Surrogate-model predictions for possibly hypothetical materials (not first-principles results)

Within ML-DFT-r2SCAN, melt-quenched amorphous Fe85Al9Nb6 (at.%) (remark: a learned potential made the glass) is found to have a formation energy of 0.08 eV/atom.